Properties predicted by machine learning for known or invented materials.

With ML-vdW-DF-cx, we obtain for the (10-11) surface of Ti2Sn2N (R-3m) a surface energy of 1.14 J m-2.

Calculations on the CaAl2Ni2(010) surface (Fddd, No. 70) with ML-r²SCAN yield a surface energy of 1.34 J m-2.

Calculations on the GdAgSi2(131) surface (Cmcm, No. 63) with ML-r²SCAN yield a surface energy of 1.01 J m-2.

Calculations on the GaZr6N3(10-1) surface (P21/m, No. 11) with ML-r²SCAN yield a surface energy of 1.72 J m-2.

With ML-r²SCAN, we obtain for the BaHf(BO3)2(10-14) surface (R-3c, No. 167) a surface energy of 0.78 J m-2.

Calculations on the (100) surface of Pt6CuPb (Fm-3m) with ML-GGA-PBEsol yield a surface energy of 1.60 J m-2.

Calculations on the Li2NiO4(010) surface (C2/c, No. 15) with ML-r²SCAN+U+rVV10 yield a surface energy of 0.79 J m-2.

Calculations on the V6FeAl(111) surface (Pm-3, No. 200) with ML-r²SCAN yield a surface energy of 2.76 J m-2.